Estimates for ideal, clean interfaces

We ran ML-estimated r2SCAN+rVV10 on the Ti<sub>6</sub>O (0001) (P-31c)/CeO<sub>2</sub> (111) (Fm-3m) interface (remark: this method failed a lab check: work of separation) and found that its ideal work of separation (W<sub>sep</sub>) is 3.87 J/m2.
We ran ML-estimated r2SCAN+rVV10 on the Cr<sub>2</sub>AlC (0001) (P6<sub>3</sub>/mmc)/Nb<sub>5</sub>Si<sub>3</sub> (101) (I4/mcm) interface and found that its ideal work of separation (W<sub>sep</sub>) is 4.93 J/m2.
We ran ML-estimated r2SCAN+rVV10 on the PbSe (100) (Fm-3m)/BiOF (001) (P4/nmm) interface and found that its ideal work of separation (W<sub>sep</sub>) is 0.41 J/m2.
We ran ML-estimated r2SCAN+rVV10 on I4/mcm W2B(101) on Cmcm ZrSi2(010) and found that its ideal work of separation (W<sub>sep</sub>) is 4.91 J/m2.
We ran ML-estimated r2SCAN+rVV10 on Fm-3m AcH2(110) on Fm-3m Ir(100) and found that its ideal work of separation (W<sub>sep</sub>) is 2.55 J/m2.
We ran ML-estimated r2SCAN+rVV10 on the ZrSe<sub>2</sub> (0001) (P-3m1)/Ba<sub>5</sub>Ta<sub>4</sub>O<sub>15</sub> (0001) (P-3m1) interface and found that its ideal work of separation (W<sub>sep</sub>) is 0.36 J/m2.
We ran ML-estimated r2SCAN+rVV10 on P63mc MoN(11-20) on I41/amd Mg2NF(101) (remark: this method failed a lab check: work of separation) and found that its ideal work of separation (W<sub>sep</sub>) is 1.42 J/m2.
We ran ML-estimated r2SCAN+rVV10 on the ZrRh<sub>3</sub> (110) (Pm-3m)/MgAl<sub>2</sub>O<sub>4</sub> (100) (Fd-3m) interface (remark: this method failed a lab check: work of separation) and found that its ideal work of separation (W<sub>sep</sub>) is 2.7 J/m2.
When Cmcm CrB(010) on Fm-3m BaSe(100) is calculated with ML-estimated r2SCAN+rVV10 (remark: this method failed a lab check: work of separation), the ideal work of separation (W<sub>sep</sub>) is 1.32 J/m2.
When the TaN (10-10) (P-6m2)/AgGaSe<sub>2</sub> (103) (I-42d) interface is calculated with ML-estimated r2SCAN+rVV10 (remark: this method failed a lab check: work of separation), the ideal work of separation (W<sub>sep</sub>) is 0.57 J/m2.
We ran ML-estimated r2SCAN+rVV10 on the Be (0001)–rhombohedral MoB2-type MoB<sub>2</sub> (01−12) interface (remark: this method has passed no lab check, and failed one on pairs that react) and found that its separation work is 3.3 J/m2.
We ran ML-estimated r2SCAN+rVV10 on the Hf<sub>2</sub>Te (100) (C2/m)/Li<sub>2</sub>Se (111) (Fm-3m) interface (remark: this method failed a lab check: work of separation) and found that its ideal work of separation (W<sub>sep</sub>) is 0.59 J/m2.